Be4Cd3Fe2O12 in Fd-3m, cubic | ML-r2SCAN meta-GGA | daylight through a 10 nm film 66.4 %
BaBe2In6O12 in P-6, hexagonal | ML-r2SCAN meta-GGA | longitudinal sound speed 6.20 km/s
CaY22Be7Zn10Au14 in R-3m, rhombohedral | ML-r2SCAN meta-GGA | cohesive energy with spin-orbit coupling 3.93 eV/atom
PdN2Si4 in Cmmm, orthorhombic | ML-r2SCAN meta-GGA | reflectance (650 nm) 41.8 %
KCu3S2 in P-3m1, trigonal | ML-r2SCAN+rVV10 shifted to the HSE06 gap | refractive index at long wavelengths 2.28
Ni5InTe in P4/mmm, tetragonal | ML-r2SCAN meta-GGA | plasmonic quality −ε1/ε2 at 633 nm 0.67
HfO2N2 in R-3m, interstitial H | ML-HSE06 hybrid DFT (remark: further charges may be stable) | transition level below conduction band (+1/0) 1.62 eV
La8Ge3PTe4 in R-3m, rhombohedral | ML-r2SCAN+rVV10 | interband ε2 (3 eV) 8.9